Surrogate-model predictions

Q: What does ML-predicted r2SCAN+rVV10 give for tetragonal CuBSe2(110) covered by hexagonal BaAg5(10-10) (remark: this method failed a lab check: work of separation)?
A: The work of separation is 1 J/m².

Q: What does ML-predicted r2SCAN+rVV10 give for monoclinic MoO2(100) covered by tetragonal Pa(101)?
A: The work of separation is 3.6 J/m².

Q: What does ML-predicted r2SCAN+rVV10 give for Zn(0001) on top of Al-terminated Ti2AlN(0001) (211 MAX structure) (remark: this method has passed no lab check, and failed one on pairs that react)?
A: The work of separation is 1.6 J/m².

Q: What does ML-predicted r2SCAN+rVV10 give for cubic CuCl(110) covered by orthorhombic YSi(001) (remark: this method failed a lab check: work of separation)?
A: The work of separation is 2.1 J/m².

Task: estimate the ML-predicted r2SCAN+rVV10 result for cubic Ag(100) covered by hexagonal Ti2GaC(0001).
Answer: work of separation 3.3 J/m²

Task: estimate the ML-predicted r2SCAN+rVV10 result for monoclinic ScAl3N4(010) [wurtzite (11-20)] covered by tetragonal ZrH2(101) (remark: this method failed a lab check: work of separation).
Answer: work of separation 1.5 J/m²

Task: estimate the ML-predicted r2SCAN+rVV10 result for In(101) on top of MgF2(101) (rutile structure) (remark: this method failed a lab check: a work of adhesion's change between two substrates).
Answer: work of separation 0.3 J/m²

Q: What does ML-predicted r2SCAN+rVV10 give for cubic IrP3(100) covered by TaN(10-10) [P-6m2] (remark: this method failed a lab check: work of separation)?
A: The work of separation is 0.7 J/m².

Task: estimate the ML-predicted r2SCAN+rVV10 result for tetragonal CdSnAs2(100) covered by cubic CdS(100).
Answer: work of separation 1 J/m²

Q: What does ML-predicted r2SCAN+rVV10 give for C2/m TaTe2(20-1) on P4/mmm MnPd(110)?
A: The work of separation is 1.4 J/m².

Q: What does ML-predicted r2SCAN+rVV10 give for rhombohedral CuRhO2(10-14) covered by W(110) [Im-3m] (remark: this method failed a lab check: work of separation)?
A: The work of separation is 4.2 J/m².

Q: What does ML-predicted r2SCAN+rVV10 give for cubic GeTe(100) covered by tetragonal TiAl(001) (remark: this method failed a lab check: work of separation)?
A: The work of separation is 2.9 J/m².

Task: estimate the ML-predicted r2SCAN+rVV10 result for cubic Cu(110) covered by tetragonal Nb3B2(100).
Answer: work of separation 3.6 J/m²

Task: estimate the ML-predicted r2SCAN+rVV10 result for cubic Fe(110) covered by tetragonal NbTe4(110).
Answer: work of separation 1.9 J/m²

Task: estimate the ML-predicted r2SCAN+rVV10 result for tetragonal RuO2(110) covered by rhombohedral Ti8C5(01-12).
Answer: work of separation 6.5 J/m²

Task: estimate the ML-predicted r2SCAN+rVV10 result for hexagonal Be(0001) covered by orthorhombic CaAg(010).
Answer: work of separation 1.9 J/m²

Q: What does ML-predicted r2SCAN+rVV10 give for Pm-3m VTc(100) on P-3m1 Ni2In3(01-11)?
A: The work of separation is 3.8 J/m².

Q: What does ML-predicted r2SCAN+rVV10 give for cubic TaC(100) covered by tetragonal In(001)?
A: The work of separation is 1.1 J/m².

Task: estimate the ML-predicted r2SCAN+rVV10 result for Pb(111) on top of Mo2B(101) (CuAl2 structure) (remark: this method has passed no lab check, and failed one on pairs that react).
Answer: work of separation 2.3 J/m²

Task: estimate the ML-predicted r2SCAN+rVV10 result for tetragonal SrHCl(001) covered by orthorhombic CrB(010) (remark: this method failed a lab check: work of separation).
Answer: work of separation 0.8 J/m²

Task: estimate the ML-predicted r2SCAN+rVV10 result for P-43m Cu3TaSe4(110) on R-3m Ba3As2O8(01-12).
Answer: work of separation 0.9 J/m²

Q: What does ML-predicted r2SCAN+rVV10 give for rhombohedral LaCuO2(11-20) covered by orthorhombic FeAl3Si2(110) (remark: this method failed a lab check: work of separation)?
A: The work of separation is 1.3 J/m².

Q: What does ML-predicted r2SCAN+rVV10 give for Pnma Ni2Ge(100) on Fd-3m MgCu2(110)?
A: The work of separation is 2.8 J/m².

Task: estimate the ML-predicted r2SCAN+rVV10 result for cubic YIr2(110) covered by cubic PrMg(110).
Answer: work of separation 3.5 J/m²

Q: What does ML-predicted r2SCAN+rVV10 give for P6/mmm TaB2(10-11) on Fm-3m NiO(100) (remark: this method failed a lab check: work of separation)?
A: The work of separation is 1.4 J/m².

Task: estimate the ML-predicted r2SCAN+rVV10 result for tetragonal Hf5Te4(110) covered by cubic SrHg(100).
Answer: work of separation 1.1 J/m²

Q: What does ML-predicted r2SCAN+rVV10 give for cubic BN(110) covered by cubic AlSb(110)?
A: The work of separation is 0.5 J/m².

Q: What does ML-predicted r2SCAN+rVV10 give for Pnma LaBO3(101) on P43212 ZnP2(001)?
A: The work of separation is 1 J/m².

Task: estimate the ML-predicted r2SCAN+rVV10 result for orthorhombic YFeO3(001) covered by orthorhombic GdScO3(001).
Answer: work of separation 3.5 J/m²

Q: What does ML-predicted r2SCAN+rVV10 give for Cr(110) on top of Mo2N(100) (anti-anatase structure) (remark: this method has passed no lab check, and failed one on pairs that react)?
A: The work of separation is 3.9 J/m².

Task: estimate the ML-predicted r2SCAN+rVV10 result for orthorhombic SrN6(001) covered by rhombohedral PtCoO2(01-12) (remark: this method failed a lab check: work of separation).
Answer: work of separation 0.8 J/m²

Task: estimate the ML-predicted r2SCAN+rVV10 result for Pnma Cr3C2(101) on Im-3m Mo(110).
Answer: work of separation 5.5 J/m²